{"formula": "In2O4Sr", "sg": "P4_122", "xc": "ML-r2SCAN", "vibrational free energy (600 K) [meV/atom]": -80}
{"formula": "CoGaO3", "sg": "R-3", "xc": "ML-r2SCAN+U", "vibrational free energy (600 K) [meV/atom]": -4}
{"formula": "CuIn2La", "sg": "P4/mmm", "xc": "ML-r2SCAN", "vibrational free energy (600 K) [meV/atom]": -240}
{"formula": "ordered InTe0.5Se0.5", "sg": "P-6m2", "xc": "ML-r2SCAN+rVV10", "vibrational free energy (600 K) [meV/atom]": -222}
{"formula": "La3CrO6", "sg": "Pc", "xc": "ML-r2SCAN+U", "vibrational free energy (600 K) [meV/atom]": -78}
{"formula": "Lu2Mn2O6PdSc", "sg": "Cmmm", "xc": "ML-r2SCAN", "vibrational free energy (600 K) [meV/atom]": -80}
{"formula": "AgF12Mg2V", "sg": "P-1", "xc": "ML-r2SCAN", "vibrational free energy (600 K) [meV/atom]": -75}
{"formula": "Sn2SiSe4", "sg": "P21/c", "xc": "ML-r2SCAN+rVV10", "vibrational free energy (600 K) [meV/atom]": -204}